LaPdAg2 (I4/mmm) was studied in ML-r²SCAN, where its elastic tensor component C12 equals 76 GPa.
Cd3HfCl10 (I-42d, No. 122) was studied in ML-r²SCAN, where its elastic tensor component C12 equals 17 GPa.
Ga9Zn3Nb3Hf8 (P-6, No. 174) was studied in ML-r²SCAN, where its elastic tensor component C12 equals 83 GPa.
Ca3MgAl8 (R3m) was studied in ML-r²SCAN, where its elastic tensor component C12 equals 33 GPa.
Within ML-r²SCAN, PtInNa2F9 (P2_1/c, No. 14) is found to have an elastic tensor component C12 of 26 GPa.
CaNb2Ge6 (P6/mmm, No. 191) was studied in ML-r²SCAN, where its elastic tensor component C12 equals 66 GPa.
Within ML-r²SCAN, Sc17B36Sb (R-3m, No. 166) is found to have an elastic tensor component C12 of 66 GPa.
AlZnAu2 (P4/mmm, No. 123) was studied in ML-r²SCAN, where its elastic tensor component C12 equals 127 GPa.
Within ML-r2SCAN+rVV10, BaMgCdAsP (P3m1) is found to have an elastic tensor component C12 of 32 GPa.
AlCo2Y (Pmma, No. 51) was studied in ML-r²SCAN, where its elastic tensor component C12 equals 78 GPa.
Within ML-r²SCAN, In2MgSc (P4/mmm, No. 123) is found to have an elastic tensor component C12 of 36 GPa.
AuRh5Ti6 (Immm, No. 71) was studied in ML-r²SCAN, where its elastic tensor component C12 equals 150 GPa.
Within ML-r²SCAN, ScNi2Si2N (I4/mmm) is found to have an elastic tensor component C12 of 134 GPa.
Within ML-r²SCAN, SnAgF5 (C2/c, No. 15) is found to have an elastic tensor component C12 of 18 GPa.
Within ML-r²SCAN, TiAl5 (P4/nmm) is found to have an elastic tensor component C12 of 71 GPa.
Within ML-r2SCAN+rVV10, Ge4PPd2Se2S (P31m) is found to have an elastic tensor component C12 of 43 GPa.
La3GeS2 (Immm, No. 71) was studied in ML-r2SCAN+rVV10, where its elastic tensor component C12 equals 24 GPa.
Sn2NbTaHf2 (Cmmm, No. 65) was studied in ML-r²SCAN, where its elastic tensor component C12 equals 126 GPa.
MnZr2As4 (Fd-3m) was studied in ML-r²SCAN, where its elastic tensor component C12 equals 70 GPa.
AlMn4Ti5 (P4/mmm, No. 123) was studied in ML-r²SCAN, where its elastic tensor component C12 equals 57 GPa.
LaMgRhSn2 (P4/nmm) was studied in ML-r²SCAN, where its elastic tensor component C12 equals 44 GPa.
Cd8Te7S (F-43m) was studied in ML-r2SCAN+rVV10 and r2SCAN, where its elastic tensor component C12 equals 39 GPa.
VCaCsO4 (P2_1/m, No. 11) was studied in ML-r²SCAN, where its elastic tensor component C12 equals 20 GPa.
Within ML-r²SCAN, Sn4Sr9 (I4/m, No. 87) is found to have an elastic tensor component C12 of 15 GPa.
Within ML-r²SCAN, Ni2Lu4O (I4/mmm, No. 139) is found to have an elastic tensor component C12 of 67 GPa.
Within ML-r²SCAN, rhombohedral cadmium uranate is found to have an elastic tensor component C12 of 135 GPa.
Within ML-r²SCAN, MnAu2Ge (Cm) is found to have an elastic tensor component C12 of 84 GPa.
Within ML-r²SCAN, Ti2TcFe (Fm-3m) is found to have an elastic tensor component C12 of 93 GPa.
Ru3Fe3Mg2 (R3m, No. 160) was studied in ML-r²SCAN, where its elastic tensor component C12 equals 108 GPa.
Sr2HfGe2Au6 (P2/m) was studied in ML-r²SCAN, where its elastic tensor component C12 equals 65 GPa.
LaY2Pd4Al2 (C2/m) was studied in ML-r²SCAN, where its elastic tensor component C12 equals 75 GPa.
Within ML-r2SCAN+rVV10, IrTe6F3 (R-3c, No. 167) is found to have an elastic tensor component C12 of 23 GPa.